These calculated values have been blurred a little, so none is exact

monoclinic HfO₂ (P2₁/c, No. 14), magnesium incorporated on the hafnium sublattice (MgHf) by approximate HSE06 hybrid DFT -> charge-state transition level (2-/0) referenced to the VBM 1.32 eV